Formula; Symmetry; System; Theory; Remark; Result
glassy Ga18As24Sb32Te26 (at.%); -; -; ML-r²SCAN+D3; a learned potential made the glass; formation energy per atom -0.07 eV atom⁻¹
RbTaN2; Fd-3m; -; ML-r²SCAN, quasi-harmonic to first order; -; r2SCAN-calculated average linear thermal expansivity at T = 300 K 2.5 10⁻⁶/K
NaSiB6; Cmcm; boron self-interstitial; ML-HSE; further charges may be stable; transition level ε(+/0) measured from the VBM 1.66 eV
V-terminated VB2 (0001)–Cd (0001) interface; -; -; ML-r²SCAN+rVV10; this method failed a lab check; interfacial work of separation 2.96 J/m²
glassy Sc0.57La0.43O0.98N0.35; -; -; an ML model of a learned potential; -; dens. 4.94 g/cm3
glassy Y0.64Si0.36O0.95N0.49; -; -; ML-r²SCAN; a learned potential made the glass; estimated band gap E_g including band-tail states 3.23 eV
monolayer PtS2/Cu (110) interface; -; -; ML-r²SCAN+rVV10 with HSE06 band edges; this method failed a lab check; n-type barrier height 0.99 eV
Tl2GeTe3O12; R-3m; -; ML-r²SCAN; without LO-TO splitting; highest-frequency Γ mode without LO–TO splitting 845 cm-1